Approximate values from a learned model for real and hypothetical materials (not simulated directly):

compound, functional, remark, formation energy [eV atom⁻¹]
non-crystalline Hf25.2Si7Al1.3O66.4, ML-r2SCAN+rVV10, a learned potential made the glass, -3.53
non-crystalline (Ge0.82Hf0.18)O2, ML-r2SCAN+rVV10, a learned potential made the glass, -2.05
amorphous Pd56Al22La11Si11 oxide, ML-r2SCAN+rVV10, a learned potential made the glass, -2.01
"non-crystalline germanium-tellurium-selenium (35 at.% Ge, 43 at.% Te and 22 at.% Se)", ML-r2SCAN+rVV10, a learned potential made the glass, -0.01
non-crystalline aluminum-sulfur (14 at.% Al and 86 at.% S), ML-r2SCAN, a learned potential made the glass, -0.24
"non-crystalline aluminum-tellurium-sulfur (9 at.% Al, 62 at.% Te and 29 at.% S)", ML-r2SCAN+rVV10, a learned potential made the glass, -0.12
"non-crystalline Si0.545N0.455:H (12 at.% H, density 2.564 g/cm³)", ML-r2SCAN+rVV10, a learned potential made the glass, -0.66
non-crystalline Sn26.9Lu4.4Ge2.7O65.9, ML-r2SCAN+rVV10, a learned potential made the glass, -1.96
non-crystalline Si23.2Sr7.4In6.3O63.2, ML-r2SCAN+rVV10, a learned potential made the glass, -2.86
amorphous Si85Zr15 oxide, ML-r2SCAN+rVV10, a learned potential made the glass, -3.05
amorphous Si87Na13 oxide, ML-r2SCAN+rVV10, a learned potential made the glass, -2.93
non-crystalline Nb14.2La12.9Ti6O66.9, ML-r2SCAN+rVV10, a learned potential made the glass, -3.34
non-crystalline Al21.7Y17.5Ca3.4O47.6N9.8, ML-r2SCAN+rVV10, a learned potential made the glass, -3.13
"non-crystalline aluminum-germanium-antimony-selenium (19 at.% Al, 3 at.% Ge, 53 at.% Sb and 25 at.% Se)", ML-r2SCAN+rVV10, a learned potential made the glass, -0.26
non-crystalline Si16.4B11.3P6.5O65.9, ML-r2SCAN+rVV10, a learned potential made the glass, -2.68
amorphous Mo83Hf10Si7 oxide, ML-r2SCAN+rVV10, a learned potential made the glass, -2.42